# Output of a DFT surrogate for known or invented materials

We ran ML-r²SCAN on W2HfO8 (space group Pmn21) and found that its vibrational contribution to the free energy at 200 K is 54 meV atom⁻¹.
We ran ML-r²SCAN on H1 V1 (space group Cmcm) and found that its vibrational contribution to the free energy at 200 K is 126 meV atom⁻¹.